Approximate values: calculated results with some random noise added.

Next is a film of Al₀.₇Si₀.₃O₁.₆₅ on Ge (remark: a learned potential made the glass; this method failed its lab check), where approximate r2SCAN with hybrid band edges puts the conduction band discontinuity (Al₀.₇Si₀.₃O₁.₆₅ relative to Ge) at 3.1 eV.
Question: For Hf(0001)/rock salt-type MgO(001), what is the n-type Schottky barrier height in approximate r2SCAN+rVV10 with HSE06 band edges? Answer: 2.2 eV.
Approximate r2SCAN with HSE06 band edges n-type Schottky barrier height for K in contact with ZnS(001) (remark: this method failed a lab check: a barrier's change between two contacts on one III–V crystal; this method failed a lab check: a barrier's change between two nitrides or other such compounds on Si or Ge): 0.09 eV.
Applied to Be on β-Ga2O3(100) (remark: this method failed its lab check), approximate r2SCAN with HSE06 band edges gives the n-type Schottky barrier height as about -0.8 eV.
As for a Ni₂Ge(001) contact on polar orthorhombic ZrO₂(210) (remark: this method failed a lab check: a barrier's change between two metals on one substrate), the n-type Schottky barrier height with approximate r2SCAN+rVV10 with HSE06 band edges comes out at about 1.88 eV.
Going by approximate r2SCAN with HSE06 band edges, the n-type Schottky barrier height for CoSi on Si(110), with segregated Sn (remark: this method failed its lab check) should be 0.67 eV.
The approximate r2SCAN+rVV10 with HSE06 band edges number for the n-type Schottky barrier height of a W(110) contact to ML PtSe₂ (remark: the sheet didn't stay whole; this method failed a lab check: a barrier's change between two contacts, against spectra) is 1.21 eV.
Approximate r2SCAN+rVV10 with HSE06 band edges puts the n-type Schottky barrier height for a Pt₂B(0001) contact on ferroelectric orthorhombic HfO₂(210) (remark: this method failed a lab check: a barrier's change between two metals on one substrate) at 2.8 eV.
Applied to Au(001)/orthorhombic perovskite-type LaScO₃(010), approximate r2SCAN+rVV10 with HSE06 band edges gives the n-type Schottky barrier height as 3.91 eV.
System: Ti on AlN(10-10) (remark: this method failed its lab check); functional: approximate r2SCAN with HSE06 band edges; n-type Schottky barrier height: 1.68 eV.
When CrB₂ in contact with 6H-SiC(000-1) (remark: this method failed its lab check) is treated with approximate r2SCAN with HSE06 band edges, the n-type Schottky barrier height is about 0.77 eV.
For a Pt(110) contact to ML α-In₂Se₃ (octahedral In down) (remark: this method failed a lab check: a barrier's change between two contacts, against spectra), approximate r2SCAN+rVV10 with HSE06 band edges gives the n-type Schottky barrier height as about -0.6 eV.
[approximate r2SCAN with HSE06 band edges] The n-type Schottky barrier height for PtSi in contact with Si(100), with P segregated at the interface (remark: this method failed its lab check) is 0.35 eV.
Checked the approximate r2SCAN+rVV10 with HSE06 band edges n-type Schottky barrier height for an YbSi₂(10-11) contact on AlInP₂(100) [zincblende (110)] (remark: this method failed a lab check: a barrier's change between two metals on one substrate) and got about 1.24 eV.
Using approximate r2SCAN with HSE06 band edges, we find that the n-type Schottky barrier height for LaZn in contact with 6H-SiC(0001) (remark: this method failed its lab check) is 1.0 eV.
Within the approximate r2SCAN+rVV10 with HSE06 band edges approximation, the n-type Schottky barrier height for Pt(111) on LiTaO3(11−20) (lithium niobate structure) takes the value 1.6 eV.
The n-type Schottky barrier height that approximate r2SCAN+rVV10 with HSE06 band edges assigns to Pt3Sn(111) on MgO(001) (rock salt structure) is 3.98 eV.
